# Properties predicted by machine learning for materials that may not exist (not calculations)

ML-DFT-r2SCAN run on ScGe on a GaSb(100) substrate finished: interface energy per unit area = 0.32 J/m2
ML-DFT-r2SCAN run on TiGa3 on a Cd2SeTe(110) substrate finished: interface energy per unit area = 1.00 J/m2
ML-DFT-r2SCAN run on Sc5Si3 on a β-Ga2O3(001) substrate finished: interface energy per unit area = -3.55 J/m2
ML-DFT-r2SCAN run on Er on an α-Ga2O3(0001) substrate finished: interface energy per unit area = -7.07 J/m2
ML-DFT-r2SCAN run on RhPb on a ZnO(10-10) substrate finished: interface energy per unit area = 0.99 J/m2
ML-DFT-r2SCAN run on MoNi4 on an In2AsP(001) substrate finished: interface energy per unit area = 0.29 J/m2
ML-DFT-r2SCAN run on ZrSi on AlGaN2(0001) finished: interface energy per unit area = 0.87 J/m2
ML-DFT-r2SCAN run on LaH2 on a SiGe(110) substrate finished: interface energy per unit area = -0.02 J/m2